Estimated by a model fitted to DFT

| Formula | Space group | Case | Theory | Remark | Result |
|---|---|---|---|---|---|
| zinc-blende GaAs | - | nearest-neighbour configuration of one Li atom in an interstitial position and F occupying one As site | surrogate HSE06 | - | binding energy (positive if they attract) (Fermi level at mid-gap) 0.38 eV |
| zinc-blende CdTe | - | In on Cd's site next to Si on Te's site | estimated HSE06 | - | neutral-state association energy 1.01 eV |
| BN | P63/mmc | interstitial chromium diffusion, hexagonal, charge +3 | estimated HSE06 | - | activation energy for migration 0.92 eV |
| monoclinic HfO2 | - | nearest-neighbor pair of interstitial Li and As substituting for Hf | ML-estimated HSE06 | shallow levels aren't counted | location of ε(0/-2) above the valence band edge 4.41 eV |